Estimates for ideal, clean interfaces

Crystal, Functional, Remark, Work of separation (WoS) [J/m²]
film of ScPt3(111) (Pm-3m) on NiMnSb(111) (F-43m), ML-estimated r²SCAN+rVV10, -, 3.49
film of HoHg(100) (Pm-3m) on HfO2(100) (P4_2/nmc), ML-estimated r²SCAN+rVV10, this method failed a lab check: work of separation, 2.09
Pm-3m Pd3Sn(100) on Cmcm SrSn(111), ML-estimated r²SCAN+rVV10, -, 2.5
film of HfSi2(001) (Cmcm) on In(001) (I4/mmm), ML-estimated r²SCAN+rVV10, -, 1.5